# Surrogate-model predictions (not calculations)

ML-DD-RSH-CAM run on ordered Ba0.8Sr0.2O (No. 87), Sc replacing Ba (remark: further charges may be stable) finished: transition level below conduction band (+1/0) = 0.3 eV
ML-DD-RSH-CAM run on magnesium molybdate (MgMoO4) (No. 15), O antisite on the Mg site (remark: further charges may be stable) finished: transition level below conduction band (+1/0) = 3.2 eV